However they are worded, all statements below give machine-learned estimates of the named method's results, not calculations or measurements. Some random noise has been added.

Using estimated r2SCAN, we find that the interfacial segregation energy (energy at the preferred interface site, taking the semiconductor interior as zero) for one Ni atom in an interstitial position at an interface site in the Na (bcc)/SiGe(110) stack (remark: an idealized interface) is about -1.0 eV.
For the segregation energy (dopant energy at the best interface site minus that inside the semiconductor) of Sb at a site normally held by Ge at the boundary between Ge(110) and a film of ZrSi (remark: an idealized interface), estimated r2SCAN yields about -1.05 eV.
Turning to the Pt interstitial at the VRh (relaxed from COD 1523175)/Ge(001) interface (remark: an idealized interface), the estimated r2SCAN segregation energy (best interface site versus semiconductor bulk, negative values favour pile-up) amounts to about -0.99 eV.
For reference, the estimated r2SCAN dopant segregation energy (positive if the dopant prefers the semiconductor interior to every interface site) for Ru on Ge(001) with a single Sc interstitial at the interface (remark: an idealized interface) is -2.16 eV.
Property: segregation energy (best interface site versus semiconductor bulk, negative values favour pile-up); system: the O interstitial at the interface between TaIr3 (relaxed from COD 1538001) and Si(001) (remark: an idealized interface); estimated r2SCAN value: -0.1 eV.
Using estimated r2SCAN, we find that the segregation energy (dopant energy at the best interface site minus that inside the semiconductor) for the F interstitial located at the Si(001)/amorphous Zn0.7Zr0.3O1.3 boundary (remark: an idealized interface; a learned potential made the glass) is -1.6 eV.
Estimated r2SCAN puts the interface segregation energy (referenced to the dopant inside the semiconductor, negative if the best interface site attracts it) for the P_Ge substitutional defect at the La3Sn7/Ge(001) interface (remark: an idealized interface) at -1.5 eV.
With the estimated r2SCAN functional, the segregation energy (dopant energy at the best interface site minus that inside the semiconductor) for N at a site normally held by Si at the NiP3 (relaxed from COD 1526484)/Si(110) interface (remark: an idealized interface) works out to about -1.8 eV.
Estimated interfacial segregation energy for a single Ta interstitial at the interface of NbNi3 (relaxed from COD 1522733) on Si(001) (remark: an idealized interface) (estimated r2SCAN): about -2.2 eV.
Turning to a single B atom replacing Si located at the SiGe(110)/Ca5Ge3 boundary (remark: an idealized interface), the estimated r2SCAN segregation energy (final minus initial energy as the dopant leaves the semiconductor interior for the best interface site) amounts to about 0.1 eV.
Note on Se on the Ge sublattice at the buried interface of ErSi-covered Ge(001) (remark: an idealized interface): segregation energy per atom (most stable interface position minus a position inside the semiconductor) with estimated r2SCAN is -2.9 eV.
Method: estimated r2SCAN; property: segregation energy (final minus initial energy as the dopant leaves the semiconductor interior for the best interface site); structure: the P_Si substitutional defect at an interface site in the amorphous Sc2O3/Si3Ge(001) stack (remark: an idealized interface; a learned potential made the glass); value: -0.8 eV.
The estimated r2SCAN data give the minimum segregation energy (interface minus semiconductor interior, at the most favourable site) for interstitial Pt sitting between the VRh3 film and the SiGe(001) surface (remark: an idealized interface) as -2.2 eV.
For the segregation energy per atom (most stable interface position minus a position inside the semiconductor) of the In-on-Si substitution at the GdSi/Si(110) interface (remark: an idealized interface), estimated r2SCAN yields -1.4 eV.
In estimated r2SCAN, the dopant segregation energy (best interface site relative to the semiconductor interior, negative if the interface is preferred) associated with interstitial Co at the Si(001) face beneath a layer of La (fcc) (remark: an idealized interface) is about -1.55 eV.
For reference, the estimated r2SCAN segregation energy per atom (most stable interface position minus a position inside the semiconductor) for Mg at a site normally held by Si at the interface between Sc (hcp) and SiGe(001) (remark: an idealized interface) is -2.0 eV.
Q: What is the estimated r2SCAN dopant segregation energy (best interface site relative to the semiconductor interior, negative if the interface is preferred) for Mg on the Ge sublattice placed at the NbIr3 (relaxed from COD 1538111)-on-Ge(110) interface (remark: an idealized interface)? A: -2.6 eV.
With the estimated r2SCAN functional, the interface segregation energy (referenced to the dopant inside the semiconductor, negative if the best interface site attracts it) for Ti at an interstitial site at the Ca5Ge3 (relaxed from COD 1525750)/Si(110) interface (remark: an idealized interface) works out to -0.62 eV.
